CaNiV [Pnma, orthorhombic] by ML-r2SCAN => estimated band gap 0.0 eV